monoclinic Pb6Te5 [C2/m] by ML-r2SCAN+rVV10 → shear modulus 18 GPa
amorphous Al93Zn7 oxide by ML-r2SCAN with HSE06's shift (remark: a learned potential made the glass; this method failed a lab check) → estimated Tauc gap 5.1 eV
a-HfO2 covered by crystalline Hf3NbN4, with 2 O/nm² at the interface by ML-DFT-r2SCAN (remark: a learned potential made the glass) → unrelaxed work of separation 4.5 J/m²
trigonal LaPdPaO6 [P312] by ML-DFT-r2SCAN → static dielectric constant 21